Learned estimates of DFT results for possibly hypothetical materials (not first-principles results).

- La₂GdSbO₇ [Imma]: ML-r²SCAN estimated electronic band gap 3.3 eV
- La2Ti3Cu2 [C2/m]: ML-r²SCAN estimated electronic band gap 0.0 eV